Estimated by a model fitted to DFT

estimated r²SCAN+rVV10 predicts that Nd2O2Se (0001) on top of NdOCl (001) has a work of interfacial separation of 0.61 J m-2. estimated r²SCAN+rVV10 predicts that AuZn (110) on top of ZrH2 (101) has a work of interfacial separation of 2.09 J m-2. estimated r²SCAN+rVV10 predicts that BiAlO3 (11-20) on top of perovskite CaSnO3 (100) has a work of interfacial separation of 2.96 J m-2. estimated r²SCAN+rVV10 gives FeCo (110) on top of Au (111) a work of interfacial separation of 3.32 J m-2. estimated r²SCAN+rVV10 predicts that Sr2Ta2O7 (010) on top of Si (110) has a work of interfacial separation of 1.14 J m-2. estimated r²SCAN+rVV10 predicts that Cu3Au(111) on LaB6(111) (calcium hexaboride structure) (remark: this method has passed no lab check, and failed one on pairs that react) has a work of separation (WoS) of 1.72 J m-2. estimated r²SCAN+rVV10 predicts that a Li (110)/B-terminated TaB2 (0001) stack (remark: this method has passed no lab check, and failed one on pairs that react) has a work of separation (WoS) of 3.51 J m-2. estimated r²SCAN+rVV10 predicts that Pnma Pt3Ge2(101) on Pnma Cd2GeAs4(001) (remark: this method failed a lab check: work of separation) has a work of interfacial separation of 1.23 J m-2.